- VPt2/Ge(111) contact: ML-r2SCAN with HSE06 band edges (remark: this method failed a lab check) Schottky barrier height for electrons 0.72 eV
- cadmium orthogermanate (R-3), germanium self-interstitial: ML-HSE06 hybrid DFT (remark: further charges may be stable) charge-state transition level (+1/0) referenced to the VBM 3.07 eV